Formula & Space group & System & Theory & Remark & Result \\
\hline
HgCd$_{3}$TeSe$_{3}$ & #160 & - & ML-HSEsol & - & static dielectric constant ε$_{0}$ 12.0 \\
neodymium rhodium silicide (Nd$_{2}$RhSi$_{3}$) & #191 & (11$\bar{2}$2) surface & ML-r²SCAN & - & workfunction 3.61 eV \\
Sr$_{3}$Si$_{2}$As$_{4}$ & #15 & As_Si–Si_As double antisite, charge: 0 & ML-r2SCAN+rVV10 & - & defect formation energy E$_{form}$ of a closely spaced antisite pair 2.21 eV \\
AgNbO$_{3}$–BaGe$_{0.5}$Ti$_{0.5}$O$_{3}$ heterointerface grown on PbSnO$_{3}$(001) & - & - & an ML model of a dielectric-dependent hybrid+SOC & this method failed a lab check & VBM of AgNbO$_{3}$ relative to BaTi$_{0.5}$Ge$_{0.5}$O$_{3}$ 0.62 eV \\
Ba2Mg2CrGa2Ni6 & Pmma & - & ML-r²SCAN & - & bare plasma frequency ω$_{pl}$ 2.43 eV \\
BaThTe3 & P3221 & - & ML-DD-r2SCANH with spin-orbit coupling & - & estimated electronic band gap 1.89 eV \\
CaAl2O4 & P21 & - & ML-r²SCAN & - & α$_{V}$/3 at 300 K 8.2 ppm/°C \\
scandium tin molybdenum nitride (Sc$_{3}$SnMoN$_{3}$) & #163 & - & ML-r²SCAN & - & shear modulus 103 GPa \\
CuY2Zn3 & P4/mmm & Cu and Y on each other's sites, charge: 0 & ML-r²SCAN & - & defect formation energy E$_{form}$ of a closely spaced antisite pair 1.87 eV \\
strontium tungstate (001) & #14 & - & ML-r²SCAN & - & ionization potential (IP) 6.80 eV \\
BaAg$_{2}$Ga$_{3}$ intermetallic & #85 & (110) surface & ML-RPBE & - & ΔE$_{ads}$(OH) at the RPBE level -0.92 eV \\
Ga2AuSbSe4 & I-42m & - & ML-r²SCAN & without LO-TO splitting & highest optical phonon frequency at Γ 241 cm^-1 \\